Neural-network predictions for materials that may not exist (not first-principles results)

ML-r2SCAN run on In2Pt3MgSn4 (P-4m2) finished: single-crystal elastic constant C33 = 134 GPa
ML-r2SCAN run on Ca3Ge4Pd2Zn2 (P-3m1) finished: average imaginary part of the interband relative permittivity (800–2500 nm) = 19